Machine-learning estimates, not calculations

{"compound": "AlAs", "space_group": "F-43m", "system": "vacancy-mediated F diffusion, zinc-blende, on As's site, paired with a vacancy of As, charge +3", "method": "ML-r2SCAN", "migration barrier [eV]": 2.3}